triclinic Si2GeAs2O9 [P-1] was studied in ML-r2SCAN+rVV10 and r2SCAN, where its electron-polaron binding energy Eb equals 226 meV.
Within ML-r2SCAN meta-GGA, BaCo3AgSnPd6 [I-4m2] is found to have a stiffness matrix element C66 of 39.4 GPa.
Within ML-r2SCAN+rVV10, monoclinic SbGeTe3 [P21/m] is found to have a N(EF) of 0.432 per eV per atom.
Within ML-r2SCAN+rVV10 with HSE06 band edges, an antimony interstitial (Sb_i) in tetragonal AlIn2Sb3 [I-4m2] (in the growth regime where the defect forms most readily) (remark: further charges may be stable) is found to have an energy of formation for net charge -1 with the electron chemical potential at the VBM of 3.38 eV.
triclinic C7H6FNS [P-1] (at a temperature of 300 K) was studied in ML-r2SCAN+rVV10, where its phonon frequency at which cumulative κ_lat reaches 90% of the total equals 145 cm-1.
Within ML-r2SCAN meta-GGA, rhombohedral FeGdBr6 [R-3] is found to have a mdh* of 5.6 m0.
monoclinic Au3Ag3Ga12Mg [Cm] was studied in ML-r2SCAN meta-GGA, where its abs. cross section per particle volume (small sphere in water, 700–1350 nm) equals 2.33 μm²/μm³.
tetragonal Fe2Co2Ge7Ru7 [P-4] was studied in ML-r2SCAN meta-GGA, where its interband imaginary permittivity ε″ at 0.75 eV equals 32.2.
Within ML-r2SCAN with HSE06's shift, amorphous Hf0.34Ti0.29Al0.27Sr0.1O1.765 (remark: a learned potential made the glass; this method failed a lab check) is found to have an optical constant n at 633 nm of 2.028.
Within ML-r2SCAN meta-GGA, monoclinic BiBaO2F [P21/m] is found to have a phonon free energy at 50 K of 41.0 meV atom⁻¹.
tetragonal SbI5 [P4/n] was studied in ML-r2SCAN+rVV10 shifted to the HSE06 gap, where its refractive index for 589 nm light polarised normal to the c axis equals 3.08.
Within ML-r2SCAN meta-GGA, trigonal Al2Zn2LaSn [P-3m1] is found to have an average volume per atom of 21.2 Å^3/atom.
Within ML-r2SCAN meta-GGA, monoclinic AuNi2Ga14Ca3 [P21/m] (remark: probably metallic, and in good metals electrons carry most of the heat) is found to have a minimum lattice thermal conductivity of 0.739 W/(m K).
Within ML-r2SCAN meta-GGA, tetragonal CaMgO4H4 [I41/acd] is found to have a r2SCAN band gap before spin-orbit correction of 4.79 eV.
Within ML-r2SCAN with HSE06 band edges, a hydrogen interstitial (H_i) in monoclinic KS2O3 [Cc] (remark: further charges may be stable) is found to have a charge-state transition level (-/0) under the CBM of 2.45 eV.
tetragonal Pt2Mg9Sr [I41/amd] was studied in ML-r2SCAN meta-GGA, where its reflectance (λ = 633 nm) equals 73.5 %.